Surrogate-model predictions

When P4/mbm YB4(001) on Pm-3m Sr3SnO(100) is calculated with ML-estimated r2SCAN+rVV10, the work of separation is 3.86 J/m².
We ran ML-estimated r2SCAN+rVV10 on CoGe2(110) [Cmce] deposited on CuI(110) [F-43m] (remark: this method failed a lab check: work of separation) and found that its work of separation is 1.2 J/m².